A fitted model's guesses for possibly hypothetical materials.

[ML-r2SCAN meta-GGA] ErMnC [P42/mmc], (103) surface: surface energy = 1.76 J/m^2
[ML-r²SCAN+rVV10] amorphous Te64Ge22Sb14 (remark: a learned potential made the glass): modulus of elasticity in tension = 21.9 GPa
[ML-r²SCAN+D3] amorphous S59Ge32As9 (remark: a learned potential made the glass): predicted gap without tail states = 2.08 eV
[ML-r²SCAN+rVV10] Mg(0001) on Y2O3(110) (bixbyite structure) (remark: this method failed a lab check): work of separation = 0.89 J/m^2
[ML-r2SCAN meta-GGA] Zr3Pt4Sb4 [No. 215], at 300 K: κL (isotopically pure) = 8.6 W/(m·K)
[ML-RPBE] ZnCuRu3 [No. 65], (110) facet: RPBE adsorption energy of C = 2.02 eV
[ML-r²SCAN+rVV10] C9H11NO4Se [No. 4]: hole effective mass mp* = 6.8 mₑ
[ML-HSE06 with spin–orbit coupling] interface of InGaP (In fraction 0.5) with AlP, strained to GaAs0.1875P0.8125 (001) (remark: this method failed a lab check): band offset VBM(In0.5Ga0.5P) − VBM(AlP) = 0.76 eV
[ML-r2SCAN meta-GGA] a-SiO2/a-HfO2 interface with In–Ba oxide interlayer (cation ratio 75:25) (remark: a learned potential made the glass; this method failed a lab check; the HfO2 is largely crystalline): threshold-voltage change (ΔVTH) = -0.603 V
[ML-r2SCAN meta-GGA] CsRb2CaCd2F9 [No. 2]: predicted band gap = 4.99 eV
[ML-HSE06 with spin–orbit coupling] interface of ZnSTe (Te fraction 0.6875) with In0.0625Al0.9375P0.6875Sb0.3125, strained to In0.125Al0.25Ga0.625As (110) (remark: this method failed a lab check): band offset VBM(ZnS0.3125Te0.6875) − VBM(In0.0625Al0.9375P0.6875Sb0.3125) = -0.03 eV
[ML-HSE06 hybrid DFT] CsDySb2Te5 [No. 62]: electronic dielectric constant = 11.7
[ML-r²SCAN+rVV10] amorphous Ta2O5-Nb2O5-HfO2 (36.7 mol% Nb2O5 and 16.5 mol% HfO2, balance Ta2O5) (remark: a learned potential made the glass): modulus of elasticity in tension = 81 GPa
[ML-r²SCAN+rVV10] RbMgPO4·6H2O [No. 31]: hole effective mass mp* = 19.3 mₑ
[ML-r²SCAN+U] Ca2TaWO6 [No. 146] (remark: without LO-TO splitting): highest phonon wavenumber at q = 0 (without LO–TO splitting) = 781 cm^-1
[ML-r2SCAN meta-GGA] Pt7SnSi2 [No. 139]: B0 = 221 GPa
[ML-r²SCAN+U and HSE06] CrUF6 [No. 2]: static dielectric constant = 7.0
[ML-r²SCAN+rVV10] Fm-3m BaF2(111) on top of Aem2 Bi2TeO5(100) (remark: this method failed a lab check): work of separation = 0.41 J/m^2
[an ML model of a dielectric-dependent hybrid with spin–orbit coupling] interface of SrZr0.25Sn0.75O3 with KNb0.75Sb0.25O3, strained to KTa0.5Sb0.5O3 (001) (remark: this method failed a lab check): band offset VBM(SrZr0.25Sn0.75O3) − VBM(KNb0.75Sb0.25O3) = -0.37 eV
[ML-r²SCAN+rVV10 with HSE06 band edges] Ibam SiS2(010)/R-3m B6P(10-11) heterointerface: band offset VBM(SiS2) − VBM(B6P) = 0.02 eV
[ML-r2SCAN meta-GGA] MoIr3/InAs(110) interface: interfacial energy σ = 1.35 J/m^2
[ML-r2SCAN meta-GGA] NaSr2GdSn12O16 [No. 6], (10-1) facet: VBM depth below vacuum = 4.69 eV
[ML-HSE06 hybrid DFT] BaPbSn2Se4 [P2/m]: predicted band gap = 0.52 eV
[ML-r²SCAN+rVV10 with HSE06 band edges] I-42m Cu2CdGeTe4(103) on F-43m ZnS(110): band offset VBM(Cu2CdGeTe4) − VBM(ZnS) = 1.62 eV
[ML-r²SCAN on a learned potential's paths] YCu2 [No. 194], Cu vacancy hopping, path: the easiest: E_mig = 0.53 eV
[ML-r²SCAN with HSE06 band edges] ScInO3 [Pnma], In vacancy, in the growth that favours it most (remark: further charges may be stable): ΔHf (EF = E_VBM + Eg/2) = 2.30 eV
[ML-r²SCANh] NaGaTi2O6 [No. 167]: static dielectric constant = 19.8
[ML-r²SCAN+rVV10 with HSE06 band edges] Ir(110)/1L InSe (remark: this method failed a lab check): Ec − EF at the interface = 0.70 eV
[ML-HSE06 hybrid DFT] Li2Pd(NO3)4 [No. 14]: predicted band gap = 3.95 eV
[ML-r²SCAN with hybrid band edges] a-Zr0.7Zn0.3O1.24N0.31 deposited on GaN (remark: a learned potential made the glass; this method failed a lab check): CBO (Zr0.7Zn0.3O1.24N0.31 relative to GaN) = 0.91 eV
[ML-r²SCAN+rVV10] Ba2PbGe [P213]: predicted band gap = 0.31 eV
[ML-r2SCAN meta-GGA] ScSi2Ni3 [No. 25]: B0 = 166 GPa